Machine-learning estimates for real and hypothetical materials (not first-principles results).

SrY3Zn2 [I4/mmm] by ML-r²SCAN -> bulk modulus K 40 GPa
BeGa2S4 [I-42m] by ML-r²SCAN -> bulk modulus K 60 GPa
C16H20FNO2 [P3] by ML-r2SCAN+rVV10 -> bulk modulus K 11 GPa
LaBi6O4(PO4)4 [P-1] by ML-r²SCAN -> bulk modulus K 70 GPa